Estimated by a model fitted to DFT

surrogate r²SCAN+rVV10 run on Pmmn TaNi3(001) on Im-3m Cr(110) finished: separation work = 4.44 J/m2
surrogate r²SCAN+rVV10 run on YB4(100) [P4/mbm] covered by Pd3Te2(021) [Cmcm] finished: separation work = 2.56 J/m2
surrogate r²SCAN+rVV10 run on P6/mmm TiB2(10-11) on P-3m1 TiSe2(0001) finished: separation work = 0.85 J/m2
surrogate r²SCAN+rVV10 run on Rb2S3(110) [Cmc2_1] covered by Zr(10-10) [P6_3/mmc] (remark: this method failed a lab check: work of separation) finished: separation work = 2.46 J/m2
surrogate r²SCAN+rVV10 run on F-43m GaP(110) on I-42d CuGaS2(101) finished: separation work = 0.76 J/m2
surrogate r²SCAN+rVV10 run on ZrN(100) [Fm-3m] covered by NbRu(110) [P4/mmm] finished: separation work = 3.4 J/m2
surrogate r²SCAN+rVV10 run on KCl(100) [Fm-3m] covered by Lu2SiO5(10-1) [C2/c] finished: separation work = 0.75 J/m2
surrogate r²SCAN+rVV10 run on LaS(100) [Fm-3m] covered by ZrRu(110) [Pm-3m] finished: separation work = 1.78 J/m2
surrogate r²SCAN+rVV10 run on Bi2O3(010) [P2_1/c] covered by CaSe(100) [Fm-3m] finished: separation work = 0.43 J/m2
surrogate r²SCAN+rVV10 run on KErTe2(10-11) [R-3m] covered by HoTe(100) [Fm-3m] (remark: this method failed a lab check: work of separation) finished: separation work = 0.45 J/m2
surrogate r²SCAN+rVV10 run on Pm-3n Mo3Si(110) on P-4m2 AlGaAs2(100) [zincblende (110)] (remark: this method failed a lab check: work of separation) finished: separation work = 2.98 J/m2
surrogate r²SCAN+rVV10 run on CsPbCl3(110) [Pm-3m] covered by YbSi2(10-11) [P6/mmm] (remark: this method failed a lab check: work of separation) finished: separation work = 0.46 J/m2
surrogate r²SCAN+rVV10 run on C2/m TiO(20-1) on Fmmm Rb2P3(111) (remark: this method failed a lab check: work of separation) finished: separation work = 1.27 J/m2
surrogate r²SCAN+rVV10 run on MgCu2(111) [Fd-3m] covered by Nb3Pt(111) [Pm-3n] finished: separation work = 3.49 J/m2
surrogate r²SCAN+rVV10 run on P4/mmm FePt(001) on P212121 As2O5(100) (remark: this method failed a lab check: work of separation) finished: separation work = 2.88 J/m2
surrogate r²SCAN+rVV10 run on AlGaN2(010) [Pmc2_1] [wurtzite (10-10)] covered by CaPtO3(001) [Cmcm] finished: separation work = 1.83 J/m2